Note: every value here is a machine-learned estimate of the named method's result; none was calculated or measured. Some random noise has been added.

Evaluating the relaxed work of separation (cost per unit area of detaching the film, with the impurity on the more favourable face) for the Ru(0001)/SrF2(111) (fluorite structure) interface after the addition of 2/3 ML of Ti (remark: not checked against measurements) with ML-estimated r2SCAN gives about 0.9 J/m².
The table lists the ML-estimated r2SCAN relaxed film-substrate work of separation for the TiAl(101)/orthorhombic perovskite-type CaZrO3(001) boundary decorated with 13.0 atoms/nm² of B (remark: not checked against measurements) as 1.6 J/m2.
According to ML-estimated r2SCAN, the work of adhesion (energy per area to part the interface into relaxed surfaces, leaving the impurity where the energy is lower) for RuAl(110) on fluorite-type CaF2(110) with 2.4e14 atoms/cm² of N trapped beneath the film (remark: not checked against measurements) equals 0.53 J/m2.
In the ML-estimated r2SCAN description of NiAl(110) in contact with Si-ended Ti3SiC2(0001) (312 MAX structure) across an interface containing O at 0.19 monolayer coverage (remark: not checked against measurements), the relaxed separation work is 1.80 J/m².
For the Pd(111)-on-MgAl2O4(001) (spinel structure) interface carrying B at a coverage of 1/2 ML (remark: not checked against measurements), the relaxed separation work (lower of the values for leaving the impurity on the film or on the substrate) at the ML-estimated r2SCAN level of theory is 0.19 J/m².
